Surrogate-model predictions

Fm-3m PaAs(100) on Fm-3m YSe(100) was studied in estimated r²SCAN+rVV10, where its work of separation equals 1.86 J/m².
Within estimated r²SCAN+rVV10, Cu(111) on Ca₃GeO(110) (remark: this method failed a lab check: work of separation) is found to have a work of separation of 1.91 J/m².
hexagonal Si₃N₄(10-10) on AgSbF₆(110) was studied in estimated r²SCAN+rVV10, where its work of separation equals 1.89 J/m².
Within estimated r²SCAN+rVV10, MgI₂(01-11) on Ba₃P₁₄(010) is found to have a work of separation of 0.32 J/m².
Within estimated r²SCAN+rVV10, cubic CdS(110) on ZnSnP₂(110) is found to have a work of separation of 1.51 J/m².
Within estimated r²SCAN+rVV10, ZrW₂(110) on V₂AlC(0001) is found to have a work of separation of 4.81 J/m².
Mo₃Ge(100) on RuSi(100) was studied in estimated r²SCAN+rVV10 (remark: this method failed a lab check: work of separation), where its work of separation equals 4.75 J/m².
Within estimated r²SCAN+rVV10, Ni₃B(001) on ZrGe₂(010) is found to have a work of separation of 3.88 J/m².
YbPd(110) on Ta₄N₅(001) was studied in estimated r²SCAN+rVV10, where its work of separation equals 2.03 J/m².
MnPt(001) on Al₅C₃N(0001) was studied in estimated r²SCAN+rVV10 (remark: this method failed a lab check: work of separation), where its work of separation equals 1.93 J/m².
Mg(10-11) on TaN(10-11) [P-6m2] was studied in estimated r²SCAN+rVV10, where its work of separation equals 2.44 J/m².
Within estimated r²SCAN+rVV10, LaNi₂(100) on VB(010) is found to have a work of separation of 4.02 J/m².
Within estimated r²SCAN+rVV10, P6/mmm NbB2(10-11) on F-43m InAs(110) (remark: this method failed a lab check: work of separation) is found to have a work of separation of 1.28 J/m².
Within estimated r²SCAN+rVV10, Li₂Te(111) on trigonal La₂O₃(0001) is found to have a work of separation of 0.71 J/m².
TiN(100) on YPt₃(110) was studied in estimated r²SCAN+rVV10, where its work of separation equals 2.76 J/m².
Within estimated r²SCAN+rVV10, HfSi₂(001) on Ge(100) (remark: this method failed a lab check: work of separation) is found to have a work of separation of 1.62 J/m².
AlGaN₂(010) [wurtzite (10-10)] on MnPS₃(001) was studied in estimated r²SCAN+rVV10, where its work of separation equals 0.52 J/m².
Within estimated r²SCAN+rVV10, TiN(100) on LaMg₂(110) is found to have a work of separation of 1.69 J/m².
NbRh₃(100) on Ba₃SnO(100) was studied in estimated r²SCAN+rVV10, where its work of separation equals 2.54 J/m².
HoTe(100) on Zr₉S₂(001) was studied in estimated r²SCAN+rVV10, where its work of separation equals 1.84 J/m².
the Ag(001)/BaO-terminated BaZrO₃(001) interface was studied in estimated r²SCAN+rVV10 (remark: this method failed a lab check: a work of adhesion's change between two substrates), where its work of separation equals 0.61 J/m².
Mo₂C(101) on Th(111) was studied in estimated r²SCAN+rVV10, where its work of separation equals 3.89 J/m².
TaSe₃(001) on Ac(111) was studied in estimated r²SCAN+rVV10, where its work of separation equals 2.04 J/m².
Within estimated r²SCAN+rVV10, Pd₃B(110) on TiSi₂(111) [Fddd] is found to have a work of separation of 3.3 J/m².
BaB₂O₄(11-20) on BaF₂(111) was studied in estimated r²SCAN+rVV10, where its work of separation equals 0.64 J/m².
SiTe₂(0001) on rhombohedral Ga₂O₃(0001) was studied in estimated r²SCAN+rVV10 (remark: this method failed a lab check: work of separation), where its work of separation equals 0.38 J/m².
Pbca PdSe2(001) on F-43m AlAs(100) was studied in estimated r²SCAN+rVV10, where its work of separation equals 0.63 J/m².
Within estimated r²SCAN+rVV10, P21/m TaS3(10-1) on Pmn21 Ag3AsS4(010) (remark: this method failed a lab check: work of separation) is found to have a work of separation of 0.28 J/m².
Within estimated r²SCAN+rVV10, R-3m PtCoO2(01-12) on Pm-3m TiIr3(100) is found to have a work of separation of 3.74 J/m².
ScPt(110) on Rb₂S(110) was studied in estimated r²SCAN+rVV10 (remark: this method failed a lab check: work of separation), where its work of separation equals 0.88 J/m².
Within estimated r²SCAN+rVV10, the Fe(110)/Ca-terminated CaSnO₃(010) interface (remark: this method failed a lab check: a work of adhesion's change between two substrates) is found to have a work of separation of 1.18 J/m².
Within estimated r²SCAN+rVV10, R-3m Sb(01-15) on I222 Ag2BaSnSe4(010) (remark: this method failed a lab check: work of separation) is found to have a work of separation of 0.32 J/m².